# Predictions of a model fitted to DFT (not first-principles results)

We ran ML-r2SCAN with HSE06's shift on amorphous In28Sb32S24Se16 (remark: a learned potential made the glass; this method failed a lab check) and found that its predicted optical band gap Eg from the Tauc plot is 0.49 eV.

When amorphous Hf49Y18Sc17Al16 oxide is calculated with ML-r2SCAN with HSE06's shift (remark: a learned potential made the glass; this method failed a lab check), the predicted optical band gap Eg from the Tauc plot is 5.56 eV.

We ran ML-r2SCAN with HSE06's shift on amorphous lanthanum zirconium hafnium oxide (La0.48Zr0.27Hf0.25O1.76) (remark: a learned potential made the glass; this method failed a lab check) and found that its predicted optical band gap Eg from the Tauc plot is 5.28 eV.

We ran ML-r2SCAN with HSE06's shift on amorphous lanthanum tantalum niobium aluminum oxide (La0.51Ta0.35Nb0.09Al0.05O1.94) (remark: a learned potential made the glass; this method failed a lab check) and found that its predicted optical band gap Eg from the Tauc plot is 4.91 eV.

We ran ML-r2SCAN with HSE06's shift on a-S-Ge-Te-As (25 at.% Ge, 22 at.% Te and 21 at.% As, balance S) (remark: a learned potential made the glass; this method failed a lab check) and found that its predicted optical band gap Eg from the Tauc plot is 1.00 eV.

When amorphous aluminum titanium hafnium niobium oxide (Al0.74Ti0.13Hf0.08Nb0.05O1.655) is calculated with ML-r2SCAN with HSE06's shift (remark: a learned potential made the glass; this method failed a lab check), the predicted optical band gap Eg from the Tauc plot is 4.35 eV.

We ran ML-r2SCAN with HSE06's shift on a-Te-Sn-Ge (36 at.% Sn and 24 at.% Ge, balance Te) (remark: a learned potential made the glass; this method failed a lab check) and found that its predicted optical band gap Eg from the Tauc plot is 0.27 eV.

We ran ML-r2SCAN with HSE06's shift on amorphous yttrium gallium lanthanum hafnium oxide (Y0.59Ga0.19La0.12Hf0.1O1.55) (remark: a learned potential made the glass; this method failed a lab check) and found that its predicted optical band gap Eg from the Tauc plot is 5.14 eV.

We ran ML-r2SCAN with HSE06's shift on amorphous Si54Al35B11 oxynitride with 22% N (remark: a learned potential made the glass; this method failed a lab check) and found that its predicted optical band gap Eg from the Tauc plot is 5.73 eV.

We ran ML-r2SCAN with HSE06's shift on amorphous Sb18Ge20Te62 (remark: a learned potential made the glass; this method failed a lab check) and found that its predicted optical band gap Eg from the Tauc plot is 0.53 eV.

We ran ML-r2SCAN with HSE06's shift on a-Sb-S-As (20 at.% S and 3 at.% As, balance Sb) (remark: a learned potential made the glass; this method failed a lab check) and found that its predicted optical band gap Eg from the Tauc plot is 0.30 eV.

We ran ML-r2SCAN with HSE06's shift on a-Se-Sb-As-S (28 at.% Sb, 22 at.% As and 4 at.% S, balance Se) (remark: a learned potential made the glass; this method failed a lab check) and found that its predicted optical band gap Eg from the Tauc plot is 1.27 eV.

When a-S-Sn (49 at.% Sn, balance S) is calculated with ML-r2SCAN with HSE06's shift (remark: a learned potential made the glass; this method failed a lab check), the predicted optical band gap Eg from the Tauc plot is 1.07 eV.

When amorphous Si68Sr22Ca7Zr3 oxynitride with 25% N is calculated with ML-r2SCAN with HSE06's shift (remark: a learned potential made the glass; this method failed a lab check), the predicted optical band gap Eg from the Tauc plot is 4.87 eV.

We ran ML-r2SCAN with HSE06's shift on a-Se-Hf-As (21 at.% Hf and 3 at.% As, balance Se) (remark: a learned potential made the glass; this method failed a lab check) and found that its predicted optical band gap Eg from the Tauc plot is 1.68 eV.

We ran ML-r2SCAN with HSE06's shift on a-Se-Sb-Al (28 at.% Sb and 26 at.% Al, balance Se) (remark: a learned potential made the glass; this method failed a lab check) and found that its predicted optical band gap Eg from the Tauc plot is 1.27 eV.